Machine-learning estimates, not calculations

formula & theory & remark & work of separation [J/m^2] \\
\hline
fcc Au(100) covered by cubic ScSe(100) & estimated r²SCAN+rVV10 & - & 1.8 \\
Al(001) on Ga2O3(11−20) (corundum structure) & estimated r²SCAN+rVV10 & this method failed a lab check: a work of adhesion's change between two substrates & 2.2 \\